Estimates for ideal, clean interfaces

## hexagonal AlB2(0001)/trigonal Ti3O(0001)
ML-r2SCAN+rVV10 results
ideal work of separation (W_sep): 7.16 J/m²

## tetragonal Hf5Te4(100)/hexagonal AuSn(0001)
ML-r2SCAN+rVV10 results
ideal work of separation (W_sep): 1.63 J/m²

## monoclinic TiO(201)/cubic BaZrO3(100)
ML-r2SCAN+rVV10 results
remark: this method failed a lab check: work of separation
ideal work of separation (W_sep): 1.96 J/m²

## Pm-3n Mo3Si(110) on I41/amd MoB(001)
ML-r2SCAN+rVV10 results
ideal work of separation (W_sep): 4.9 J/m²

## cubic SrTiO3(110)/hexagonal MoS2(0001)
ML-r2SCAN+rVV10 results
ideal work of separation (W_sep): 0.32 J/m²

## hexagonal WB2(0001)/cubic Co2MnGa(111)
ML-r2SCAN+rVV10 results
ideal work of separation (W_sep): 5.36 J/m²

## Cmcm VB(010) on P42/mnm RuO2(101)
ML-r2SCAN+rVV10 results
ideal work of separation (W_sep): 4.54 J/m²

## fcc Co(111)/trigonal La2O3(01-11)
ML-r2SCAN+rVV10 results
remark: this method failed a lab check: work of separation
ideal work of separation (W_sep): 1.33 J/m²

## Ir(001) on AlN(11−20) (wurtzite structure)
ML-r2SCAN+rVV10 results
remark: this method failed its lab check
separation work: 3.13 J/m²

## orthorhombic Te2SO7(010)/tetragonal PbTiO3(100)
ML-r2SCAN+rVV10 results
ideal work of separation (W_sep): 0.23 J/m²

## hexagonal Sr(0001)/δ-Ni2Si(101)
ML-r2SCAN+rVV10 results
ideal work of separation (W_sep): 2.3 J/m²

## tetragonal Hf2Si(001)/tetragonal WB(001)
ML-r2SCAN+rVV10 results
ideal work of separation (W_sep): 4.72 J/m²

## Ccce AuSn4(010) on Fm-3m CaTe(100)
ML-r2SCAN+rVV10 results
remark: this method failed a lab check: work of separation
ideal work of separation (W_sep): 0.6 J/m²

## rhombohedral Ni3S2(10-11)/cubic TaIr3(111)
ML-r2SCAN+rVV10 results
ideal work of separation (W_sep): 2.68 J/m²

## monoclinic TaTe2(20-1)/D022 NbGa3(001)
ML-r2SCAN+rVV10 results
ideal work of separation (W_sep): 0.99 J/m²

## Al(111)/SrMoO3(110) (cubic perovskite structure)
ML-r2SCAN+rVV10 results
remark: this method has passed no lab check, and failed one on pairs that react
separation work: 1.67 J/m²

## P-6m2 MoC(10-10) on Pnma LaLuO3(001)
ML-r2SCAN+rVV10 results
remark: this method failed a lab check: work of separation
ideal work of separation (W_sep): 1.82 J/m²

## Cmc21 Sr2Nb2O7(010) on Fd-3m Ge(100)
ML-r2SCAN+rVV10 results
ideal work of separation (W_sep): 0.41 J/m²

## Pd(001)/NbC(110) (rock salt structure)
ML-r2SCAN+rVV10 results
remark: this method has passed no lab check, and failed one on pairs that react
separation work: 4.11 J/m²

## cubic YPt3(111)/monoclinic CaGa4O7(110)
ML-r2SCAN+rVV10 results
remark: this method failed a lab check: work of separation
ideal work of separation (W_sep): 2.03 J/m²

## α-Pt2Si(101)/rhombohedral RbNdO2(10-14)
ML-r2SCAN+rVV10 results
remark: this method failed a lab check: work of separation
ideal work of separation (W_sep): 1.08 J/m²

## P-4m2 InGaAs2(001) [zincblende (100)] on C2/c V2Se9(110)
ML-r2SCAN+rVV10 results
ideal work of separation (W_sep): 0.67 J/m²

## cementite-type Cr3C(010)/orthorhombic Nb2C(100)
ML-r2SCAN+rVV10 results
ideal work of separation (W_sep): 4.75 J/m²

## orthorhombic FeAl3Si2(100)/rhombohedral Y2C(0001)
ML-r2SCAN+rVV10 results
ideal work of separation (W_sep): 2.45 J/m²